All values below are estimates from a machine-learned model of what the named method would give, not calculations or measurements. Some random noise has been added.

Applied to the Cl_i defect at the interface that Si(111) forms with NbO (remark: an idealized interface), estimated r2SCAN gives the dopant segregation energy as -3.80 eV.
In the case of Ca at a substitutional site adjacent to Sn at a substitutional site in Si, the binding energy (positive if they attract) (between neutral defects) from estimated HSE06 is 0.5 eV.
When NiAl(110) on BeAl2O4(100) with S at a coverage of 0.62 ML between them (remark: this method failed a lab check: a work of adhesion's change between two substrates) is treated with estimated r2SCAN+rVV10, the relaxed adhesion energy (work per area to split the interface, minimized over which surface keeps the impurity) is 0.90 J/m2.
This section concerns B on a host lattice site at the interface of Al0.7Ca0.3O1.35 on SiGe3(001) (remark: an idealized interface; a learned potential made the glass), whose energy of segregation (dopant at the optimal interface site minus dopant in the semiconductor) in estimated r2SCAN is about -0.49 eV.
For a system consisting of an adsorbed Al atom with one Sc atom adsorbed on the sheet as its nearest neighbour in WS2 monolayer, the estimated HSE06 pair dissociation energy (energy needed to split the neutral pair into isolated neutral defects) is 3.2 eV.
